Approximate values from a learned model for known or invented materials (not simulated directly)

Task: estimate the ML-DFT-HSE06 result for La2Ag3ScS6 in C2/m.
Answer: electronic permittivity 6.51

Q: What does ML-DFT-HSE06 give for IrSiTe in P21/c?
A: The electronic permittivity is 14.4.

Q: What does ML-DFT-r2SCAN give for Cs5SbO in Immm?
A: The electronic permittivity is 5.79.

Task: estimate the ML-r2SCAN and r2SCAN+rVV10 result for Cu3NbTe2Se2 in Cmm2.
Answer: electronic permittivity 8.2

Q: What does ML-r2SCANh give for Na3LiTi2Se6 in C2/m?
A: The electronic permittivity is 8.1.

Q: What does ML-DFT-HSE06 give for Sr6La3AlF24 in P1?
A: The electronic permittivity is 2.31.

Q: What does ML-DFT-HSE06 give for TlBe2VF8 in R-3?
A: The electronic permittivity is 2.28.

Task: estimate the ML-DFT-r2SCAN result for Nb2Pt3Se4S4 in Pmc21.
Answer: electronic permittivity 12.2